Surrogate-model predictions

When oP₁₀-CrB₄(100) deposited on hexagonal Co(101̄0) is calculated with ML-r2SCAN+rVV10, the work of separation is 4.98 J/m².
When cubic V₃Sn(100) deposited on fcc Ag(111) is calculated with ML-r2SCAN+rVV10, the work of separation is 2.21 J/m².